Properties predicted by machine learning (not calculations)

crystal; space group; system; method; result
SrBr2; I4/mmm; -; ML-r²SCAN+U+rVV10; net moment 0.000 μB/atom
KAl9O14; P21/c; at 300 K; ML-r2SCAN meta-GGA; frequency below which heat is carried (50%) 110 cm-1